# Surrogate-model predictions for known or invented materials

Task: estimate the ML-r2SCAN meta-GGA result for a neutral aluminum monovacancy in Heusler AlCo₂Ta (Al-rich limit).
Answer: E_f 4.27 eV

Task: estimate the ML-r2SCAN with hybrid band edges result for a-Ta₀.₇P₀.₃O₂.₅/InGaAs₂ (remark: a learned potential made the glass; this method failed a lab check).
Answer: electron barrier height 2.16 eV

Task: estimate the ML-r2SCAN+rVV10 with HSE06 band edges result for a hydrogen substitutional on tellurium in copper vanadium telluride in P4̄3m, #215 (remark: further charges may be stable).
Answer: E(+/0) - E_VBM 0.26 eV

Q: What does ML-r2SCAN+rVV10 with HSE06 band edges give for a ZnSe(100)/WSe₂(0001) heterostructure?
A: The hole barrier from ZnSe into WSe₂ is -0.01 eV.

Q: What does ML-r2SCAN+rVV10 give for Rb2In7Te in R-3m?
A: The modulus of rigidity (G) is 10.0 GPa.

Task: estimate the ML-r2SCAN meta-GGA result for the (012̄) surface of Ag₄Au₃Pd₁₅Si₈ in P1, #1.
Answer: r²SCAN ΔE_ads(H) -0.36 eV

Task: estimate the ML-HSE06 hybrid DFT result for CsGdS2 in Pc.
Answer: predicted bandgap energy 3.10 eV

Task: estimate the ML-r2SCAN meta-GGA result for glassy Y₀.₅₁Si₀.₃₈La₀.₁₁O₀.₉₃N₀.₅ (remark: a learned potential made the glass).
Answer: predicted energy gap including band tails 3.18 eV

Q: What does ML-r2SCAN meta-GGA give for an isolated Si solute atom in manganese in Im3̄m, #229?
A: The enthalpy of solution from the pure element is -0.81 eV.

Q: What does ML-DD-RSH-CAM give for a manganese substitutional on titanium in magnesium dititanate in Cmcm, #63 (remark: further charges may be stable)?
A: The E(+/0) - E_VBM is 1.05 eV.

Q: What does ML-r2SCAN+rVV10 give for TeO₂ (2L) (remark: this method failed a lab check)?
A: The work of adhesion is 0.448 J/m2.

Q: What does ML-r2SCAN with HSE06 band edges give for the NiSi/4H-SiC(0001̄) interface (remark: this method failed a lab check)?
A: The barrier height Φ_Bn is 1.70 eV.

Task: estimate the ML-r2SCAN with HSE06 band edges result for the Zr₃Ir/diamond(110) interface (remark: this method failed a lab check).
Answer: barrier height Φ_Bn 4.31 eV

Task: estimate the ML-r2SCAN+rVV10 result for barium radium iron selenide (Ba₃RaFe₄Se₁₂) in P6₃/mmc, #194.
Answer: heat of formation -1.14 eV atom⁻¹

Task: estimate the ML-r2SCAN meta-GGA result for B₄F₉H₇Mg₇O₁₂ in P1̄, #2.
Answer: κ_L (avg., isotopically pure, 300 K, r2SCAN-BTE) 5.2 W m⁻¹ K⁻¹

Q: What does ML-r2SCAN meta-GGA give for Ca₂N₂S in C2/c, #15?
A: The electron band mass is 1.01 m_e.

Q: What does ML-r2SCAN meta-GGA give for the (110) surface of intermetallic Ni₅PtAl₂ in P4̄m2, #115?
A: The work function is 4.57 eV.

Q: What does ML-r2SCAN meta-GGA give for glassy SiO₂-MgO-TiO₂ (molar ratio 55:35:10) (remark: a learned potential made the glass)?
A: The formation energy is -2.94 eV atom⁻¹.

Task: estimate the ML-r2SCAN+rVV10 result for the interface between Ni(001) and CrB-structured NbB(010) (remark: this method failed a lab check).
Answer: interfacial work of separation 4.85 J/m2

Q: What does ML-r2SCAN+rVV10 give for barium yttrium telluride (Ba₂Y₃Te₆) in C2/m, #12?
A: The bulk elastic modulus is 37.9 GPa.

Q: What does ML-r2SCAN meta-GGA give for the (110) surface of Ga3CrO6 in I-4m2?
A: The surface energy σ is 1.24 J/m2.

Task: estimate the ML-r2SCAN+rVV10 result for glassy Bi₆₂Se₂₅Si₁₃ (remark: a learned potential made the glass).
Answer: modulus of elasticity 27.3 GPa

Q: What does ML-r2SCAN meta-GGA give for As₃Nb₄Se in P6̄m2, #187?
A: The heat of formation is -0.80 eV atom⁻¹.

Q: What does ML-r2SCAN with HSE06 band edges give for an oxygen monovacancy in silver aluminate in P6₃/mmc, #194 (remark: further charges may be stable)?
A: The E(+/0) - E_VBM is 1.63 eV.